These calculated values have been blurred a little, so none is exact

| formula | symmetry | system | method | remark | result |
|---|---|---|---|---|---|
| wurtzite GaN | - | P_N-V_N complex | approximate HSE06 | - | energy lowering upon pairing, P_N(0) + v_N(+3) → P_N–v_N(+3) 0.31 eV |
| monoclinic HfO2 | P21/c | one Sr atom in place of a host Hf atom directly beside the Zr_Hf substitutional defect | approximate HSE06 | - | binding energy associated with Sr_Hf(-1) + Zr_Hf(0) → Sr_Hf–Zr_Hf(-1) 0.03 eV |
| 4H-SiC | - | As on Si's site next to Ga on Si's site | approximate HSE06 | - | binding energy (positive if they attract) (Fermi level at the valence band's top) 0.15 eV |
| alpha-quartz SiO2 | - | C_Si-Sn_Si complex | approximate HSE06 | - | neutral complex dissociation energy 0.49 eV |
| β-Ga2O3 | - | Al_Ga-O_i pair | approximate HSE06 | - | binding energy of the complex formed via Al_Ga(0) + O_i(+1) → Al_Ga–O_i(+1) 0.44 eV |
| wurtzite AlN | P63mc | Ga on Al's site next to Y on Al's site | approximate HSE06 | - | binding energy (positive if they attract) (Ga_Al(0) + Y_Al(+1) → Ga_Al–Y_Al(+1)) -0.06 eV |
| c-Si | - | nearest-neighbour configuration of a single Bi atom replacing Si and F at an interstitial site | approximate HSE06 | - | binding energy of the 0 complex 0.85 eV |
| rutile SnO2 | P42/mnm | Ga atom occupying a Sn site next to an O vacancy | approximate HSE06 | - | binding energy at E_F = the conduction band's bottom 0.59 eV |
| HfZrO4 | Pc | nearest-neighbor pair of gallium at a hafnium site and aluminum at a hafnium site, an ordered alloy | approximate HSE06 | the host may rearrange around Al_Hf–Ga_Hf(0) | E_B (neutral) 1.63 eV |